Task: estimate the ML-r²SCAN+rVV10 with HSE06 band edges result for the monoclinic MgGeO₃(111̄)/cubic Ba₂MgWO₆(100) heterointerface.
Answer: valence offset (film less substrate) -0.35 eV

Q: What does ML-r²SCAN give for Cu7Zn2Ga2 (space group Imm2)?
A: The plasma frequency is 6.94 eV.

Q: What does ML-r²SCAN give for a (010) slab of AgK₇Na₇O₃₂RbZn₂₄ (space group Cm)?
A: The surface energy is 0.90 J/m2.

Q: What does ML-RPBE give for a (130) slab of O₂Sr₃Te (space group Cmcm)?
A: The adsorption energy of H by RPBE is 0.29 eV.